| Crystal | Space group | System | Method | Remark | Result |
|---|---|---|---|---|---|
| hexagonal C | P63/mmc | single manganese impurity atom | ML-r²SCAN+rVV10 | - | heat of solution with respect to the pure elemental solute 5.04 eV |
| monoclinic SnHfK4N8Cl4O16 | P21/c | - | ML-r2SCAN | - | estimated electronic band gap 2.79 eV |
| Al0.9Si0.1N1.03/gallium nitride interface | - | - | ML-r²SCAN with hybrid band edges | a learned potential made the glass; this method failed a lab check | conduction-band offset ΔEc (barrier for electrons) 1.13 eV |
| triclinic Pt2LaBa2NO6 | P-1 | - | ML-r2SCAN | - | me* 1.84 m₀ |
| orthorhombic Np3RbCs4O12 | Immm | - | ML-r2SCAN | - | B0 62 GPa |
| NiAu2Pd | Fm-3m | (110) surface | ML-RPBE | - | RPBE adsorption energy of O 1.25 eV |
| indium on β-Ga2O3(010) | - | - | ML-r²SCAN with HSE06 band edges | this method failed a lab check | n-type SBH 0.79 eV |
| iron(II,III) oxide (100)/calcium cyanamide (01-12) contact | - | - | ML-r²SCAN+rVV10 with HSE06 band edges | this method failed a lab check | n-type SBH 2.59 eV |
| hexagonal MgAuLi | P63/mmc | - | ML-r2SCAN | - | plasma frequency 6.92 eV |
| orthorhombic Ge2Sb2S7 | Fdd2 | antimony-on-sulfur antisite defect (Sb_{S}) | ML-r²SCAN with HSE06 band edges | further charges may be stable | trap level Et − Ev (0/−1) 1.43 eV |
| amorphous silicon scandium strontium oxynitride (Sc/(Si+Sc+Sr) = 0.3, Sr/(Si+Sc+Sr) = 0.06, N/(N+O) = 0.31) | - | - | ML-r2SCAN | a learned potential made the glass | formation energy -2.54 eV/atom |
| Fm-3m HfN(100) on R-3 BaSnF6(10-10), fit 4 | - | - | ML-r²SCAN+rVV10 | this method failed a lab check | ideal work of separation (W_sep) 2.59 J/m2 |